Estimated by a model fitted to DFT

crystal; theory; remark; work of separation W_sep [J/m²]
hexagonal YGa2(11-20)/orthorhombic PtSi(101); estimated r2SCAN+rVV10; -; 2.7
rhombohedral CaSnO3(10-14)/tetragonal Ga2AsP(100) [zincblende (110)]; estimated r2SCAN+rVV10; -; 1.3
I4/mcm Pt3Ge(101) on Pnma GdScO3(110); estimated r2SCAN+rVV10; this method failed a lab check: work of separation; 1.4
Ca(001)/corundum-structured In2O3(11−20) interface; estimated r2SCAN+rVV10; this method failed a lab check: a work of adhesion's change between two substrates; 2.9
tetragonal Ta2Ni(110)/cubic CoSi(110); estimated r2SCAN+rVV10; -; 4.9
orthorhombic FeAl6(100)/tetragonal HfSiS(001); estimated r2SCAN+rVV10; -; 0.8
cubic Na2Te(111)/monoclinic ZnSiO3(100); estimated r2SCAN+rVV10; -; 1.5
cubic TaN(100)/cubic ZrCoBi(100); estimated r2SCAN+rVV10; this method failed a lab check: work of separation; 2.3
monoclinic Hf2Te(001)/hexagonal Re(0001); estimated r2SCAN+rVV10; -; 2.5
Pa-3 PdAs2(100) on P63mc InN(11-20); estimated r2SCAN+rVV10; this method failed a lab check: work of separation; 2.3
hexagonal BaAgSb(10-10)/cubic KZnF3(100); estimated r2SCAN+rVV10; -; 0.8
tetragonal PdHg(110)/rhombohedral GeSb2Te4(0001); estimated r2SCAN+rVV10; this method failed a lab check: work of separation; 0.9
Pm-3m CoAl(111) on Fm-3m LaH2(111); estimated r2SCAN+rVV10; -; 3.5
monoclinic Ca3V2O8(100)/cubic LiF(100); estimated r2SCAN+rVV10; -; 0.5
orthorhombic CrB4(100)/monoclinic Co2Al9(001); estimated r2SCAN+rVV10; -; 4.7
tetragonal TaNi2(001)/tetragonal In(101); estimated r2SCAN+rVV10; -; 3.2